Machine-learning estimates, not calculations

Crystal	Method	Remark	Result
film of hexagonal Zr₅Ge₃ (101̄0) on cubic BAs (110)	ML-estimated r2SCAN+rVV10	this method failed a lab check: work of separation	ideal work of separation (W_sep) 3.28 J m⁻²
film of L12 ThRh₃ (100) on cubic ZnSe (110)	ML-estimated r2SCAN+rVV10	this method failed a lab check: work of separation	ideal work of separation (W_sep) 2.43 J m⁻²
Zr (0001) on TaN-terminated Ta₂N (101̄1)	ML-estimated r2SCAN+rVV10	this method has passed no lab check, and failed one on pairs that react	separation work 3.79 J m⁻²
P6322 Ni3N(11-21) on I4122 CdAs2(100)	ML-estimated r2SCAN+rVV10	this method failed a lab check: work of separation	ideal work of separation (W_sep) 1.93 J m⁻²
film of hexagonal LiPd (0001) on cubic Ir (111)	ML-estimated r2SCAN+rVV10	-	ideal work of separation (W_sep) 4.21 J m⁻²
film of ilmenite-type CaSnO₃ (0001) on trigonal GeO₂ (101̄0)	ML-estimated r2SCAN+rVV10	-	ideal work of separation (W_sep) 1.53 J m⁻²
film of trigonal Ti₆O (101̄0) on orthorhombic Ti₉Se₂ (010)	ML-estimated r2SCAN+rVV10	-	ideal work of separation (W_sep) 3.17 J m⁻²
film of orthorhombic LaYO₃ (001) on orthorhombic MgB₇ (010)	ML-estimated r2SCAN+rVV10	-	ideal work of separation (W_sep) 1.99 J m⁻²
film of B20 PdGa (110) on tetragonal SnF₄ (001)	ML-estimated r2SCAN+rVV10	this method failed a lab check: work of separation	ideal work of separation (W_sep) 0.75 J m⁻²
Cmcm YSi(001) on Fm-3m NaCl(110)	ML-estimated r2SCAN+rVV10	this method failed a lab check: work of separation	ideal work of separation (W_sep) 0.66 J m⁻²
film of hexagonal SrAg₅ (101̄0) on orthorhombic Nb₂C (100)	ML-estimated r2SCAN+rVV10	-	ideal work of separation (W_sep) 2.49 J m⁻²
Pm-3m Pd3Sn(111) on C2/c SnNb2O6(100)	ML-estimated r2SCAN+rVV10	this method failed a lab check: work of separation	ideal work of separation (W_sep) 1.06 J m⁻²
film of hcp Lu (101̄0) on cubic RbBr (100)	ML-estimated r2SCAN+rVV10	this method failed a lab check: work of separation	ideal work of separation (W_sep) 0.45 J m⁻²
film of cubic KZnF₃ (110) on hexagonal LaSeF (101̄2)	ML-estimated r2SCAN+rVV10	-	ideal work of separation (W_sep) 1.09 J m⁻²
film of trigonal Co₂AlSi₂ (0001) on phase III KNO₃ (112̄0)	ML-estimated r2SCAN+rVV10	this method failed a lab check: work of separation	ideal work of separation (W_sep) 0.57 J m⁻²
film of C40 NbGe₂ (0001) on cubic ZrRu (100)	ML-estimated r2SCAN+rVV10	-	ideal work of separation (W_sep) 4.22 J m⁻²
film of tetragonal Mn₃Ga (001) on bcc V (100)	ML-estimated r2SCAN+rVV10	-	ideal work of separation (W_sep) 3.92 J m⁻²
film of bcc Ta (100) on hexagonal YB₂ (101̄1)	ML-estimated r2SCAN+rVV10	-	ideal work of separation (W_sep) 3.51 J m⁻²
Al(111) on TiO2(001) (anatase structure)	ML-estimated r2SCAN+rVV10	this method failed a lab check: a work of adhesion's change between two substrates	separation work 1.07 J m⁻²
CoAl (110) on LiCl (110)	ML-estimated r2SCAN+rVV10	this method failed a lab check: a work of adhesion's change between two substrates	separation work 0.38 J m⁻²
film of hexagonal AuSn (101̄1) on triclinic HfZrO₄ (110) [baddeleyite (110)]	ML-estimated r2SCAN+rVV10	this method failed a lab check: work of separation	ideal work of separation (W_sep) 0.89 J m⁻²
film of cubic LaPt₂ (111) on delafossite PtCoO₂ (0001)	ML-estimated r2SCAN+rVV10	-	ideal work of separation (W_sep) 4.95 J m⁻²
Pna21 ZnGeN2(100) on R-3m MgCN2(01-12)	ML-estimated r2SCAN+rVV10	-	ideal work of separation (W_sep) 1.59 J m⁻²
film of tetragonal HfH₂ (112) on tetragonal ZnCN₂ (110)	ML-estimated r2SCAN+rVV10	this method failed a lab check: work of separation	ideal work of separation (W_sep) 1.29 J m⁻²
film of zinc-blende ZnTe (110) on orthorhombic CaTiO₃ (001)	ML-estimated r2SCAN+rVV10	-	ideal work of separation (W_sep) 0.42 J m⁻²
film of hexagonal C (0001) on orthorhombic Cu₃Ge (001)	ML-estimated r2SCAN+rVV10	-	ideal work of separation (W_sep) 0.45 J m⁻²
R-3m RbYS2(0001) on P-3m1 Mg3Sb2(0001)	ML-estimated r2SCAN+rVV10	-	ideal work of separation (W_sep) 0.67 J m⁻²
film of hexagonal Ho (101̄1) on hexagonal Cr₂AlC (0001)	ML-estimated r2SCAN+rVV10	-	ideal work of separation (W_sep) 3.53 J m⁻²
film of cubic TaN (100) on trigonal IrGe₄ (101̄1)	ML-estimated r2SCAN+rVV10	-	ideal work of separation (W_sep) 2.02 J m⁻²
film of CsCl-type YbPd (110) on tetragonal CoPt (101)	ML-estimated r2SCAN+rVV10	-	ideal work of separation (W_sep) 2.84 J m⁻²
film of orthorhombic V₃B₄ (001) on tetragonal Y₂BiO₂ (101)	ML-estimated r2SCAN+rVV10	-	ideal work of separation (W_sep) 2.11 J m⁻²
Nb (110) on C54-type TiSi₂ (111)	ML-estimated r2SCAN+rVV10	this method has passed no lab check, and failed one on pairs that react	separation work 3.73 J m⁻²